Estimates for ideal, clean interfaces

{"formula": "Fm-3m Cs2ZrCl6(110) on Fddd Sc2S3(001)", "xc": "estimated r2SCAN+rVV10", "work of separation [J/m²]": 0.42}
{"formula": "Zr2Si(001) on Co2FeAl(100)", "xc": "estimated r2SCAN+rVV10", "work of separation [J/m²]": 5.16}
{"formula": "C2/m TiO(20-1) on Cmcm NiB(111)", "xc": "estimated r2SCAN+rVV10", "work of separation [J/m²]": 2.99}
{"formula": "LiTl(111) on CaO(100)", "xc": "estimated r2SCAN+rVV10", "remark": "this method failed a lab check: work of separation", "work of separation [J/m²]": 0.87}
{"formula": "ScAl3(100) on CaMg2Bi2(0001)", "xc": "estimated r2SCAN+rVV10", "remark": "this method failed a lab check: work of separation", "work of separation [J/m²]": 1.11}
{"formula": "ZnGeAs2(110) on Na2O(110)", "xc": "estimated r2SCAN+rVV10", "work of separation [J/m²]": 1.35}
{"formula": "ScPt(110) on TiTe2(0001)", "xc": "estimated r2SCAN+rVV10", "work of separation [J/m²]": 1.41}
{"formula": "I4/mmm TiGa3(101) on Fm-3m YB12(111)", "xc": "estimated r2SCAN+rVV10", "work of separation [J/m²]": 4.01}
{"formula": "Ni3Si(110) on HfO2(010) (Pbca)", "xc": "estimated r2SCAN+rVV10", "remark": "this method failed a lab check: work of separation", "work of separation [J/m²]": 2.03}
{"formula": "Fm-3m DyH2(111) on Fm-3m PtIn2(110)", "xc": "estimated r2SCAN+rVV10", "work of separation [J/m²]": 1.7}
{"formula": "ZrW2(110) on YNiSb(110)", "xc": "estimated r2SCAN+rVV10", "remark": "this method failed a lab check: work of separation", "work of separation [J/m²]": 3.24}
{"formula": "P63/mmc BN(0001) on P-3m1 CaO2H2(0001)", "xc": "estimated r2SCAN+rVV10", "work of separation [J/m²]": 0.3}
{"formula": "Cu3Au(111)/Sn-terminated SrSnO3(010) (orthorhombic perovskite structure) interface", "xc": "estimated r2SCAN+rVV10", "remark": "this method failed a lab check: a work of adhesion's change between two substrates", "work of separation [J/m²]": 1.46}
{"formula": "YZn(111) on MoGe2(001)", "xc": "estimated r2SCAN+rVV10", "work of separation [J/m²]": 2.98}
{"formula": "CuAl2(110) on NbP(001)", "xc": "estimated r2SCAN+rVV10", "work of separation [J/m²]": 3.73}
{"formula": "ZrB2(0001) on Pd2Si(11-21)", "xc": "estimated r2SCAN+rVV10", "work of separation [J/m²]": 4.13}
{"formula": "Tm(0001) on AlTi4N3(0001)", "xc": "estimated r2SCAN+rVV10", "work of separation [J/m²]": 3.47}
{"formula": "SiO2(001) (P4_12_12) on Ba2PbO4(001)", "xc": "estimated r2SCAN+rVV10", "work of separation [J/m²]": 1.78}
{"formula": "Sm(0001) on TbNiSb(110)", "xc": "estimated r2SCAN+rVV10", "remark": "this method failed a lab check: work of separation", "work of separation [J/m²]": 2.22}
{"formula": "RuGa2(001) on cubic HfO2(111)", "xc": "estimated r2SCAN+rVV10", "work of separation [J/m²]": 0.86}
{"formula": "PtO2(110) on InSb(100)", "xc": "estimated r2SCAN+rVV10", "work of separation [J/m²]": 1.9}
{"formula": "CuAu(101)/LiTaO3(10−10) (lithium niobate structure) interface", "xc": "estimated r2SCAN+rVV10", "remark": "this method failed a lab check: a work of adhesion's change between two substrates", "work of separation [J/m²]": 0.79}
{"formula": "TiO2(112) (I4_1/amd) on RuS2(100)", "xc": "estimated r2SCAN+rVV10", "work of separation [J/m²]": 1.05}
{"formula": "Pnma NiGe(001) on F-43m GaP(110)", "xc": "estimated r2SCAN+rVV10", "remark": "this method failed a lab check: work of separation", "work of separation [J/m²]": 1.23}